Estimated by a model fitted to DFT

With ML-predicted r2SCAN, we obtain for Co migration by the vacancy mechanism in SiC [F-43m] (3C, on Si's site, paired with a vacancy of Si, charge -1) a migration barrier of 3.98 eV.
Calculations on mobile interstitial Zn in the +2 charge state in ZrO2 [P42/nmc] (tetragonal) with ML-r2SCAN yield a kinetic barrier to long-range diffusion of 1.68 eV.
Calculations on a nearest-neighbor pair of a Cl_i interstitial and Mg on the Ga site in β-Ga2O3 with ML-predicted HSE06 yield a fixed-charge binding energy (q = -1) of 0.44 eV.
Calculations on an extra O atom between lattice sites and a vacancy on the Hf sublattice side by side in HfO2 [Pca21] with ML-estimated HSE06 yield a binding energy (attraction positive) for v_Hf(0) + O_i(0) → v_Hf–O_i(0) of 2.22 eV.
With ML-estimated r2SCAN, we obtain for Nb(i) [+4] in Al2O3 (θ-phase) a rate-limiting migration barrier of 1.67 eV.
Calculations on a single Cl atom replacing N with a single N interstitial as its nearest neighbour in wurtzite GaN with surrogate HSE06 yield a E_B (neutral) of 1.92 eV.
Calculations on interstitial Cd atoms carrying total charge 0 in MgO (rock-salt) with ML-r2SCAN yield a migration barrier of 0.83 eV.
With ML-estimated HSE06, we obtain for Ba at a Si site paired with F on the O site in α-quartz SiO2 [P3221] (remark: shallow levels aren't counted) a -1/-3 thermodynamic level (from VBM) of 7.31 eV.
Calculations on an extra, interstitial Cl atom beside a W atom occupying an In site in bixbyite In2O3 [Ia-3] with ML-estimated HSE06 yield a complex binding energy for total charge +4 of -0.99 eV.
With ML-HSE06, we obtain for a V_Al vacancy paired with a Ni interstitial in 2H-AlN a neutral complex dissociation energy of 4.3 eV.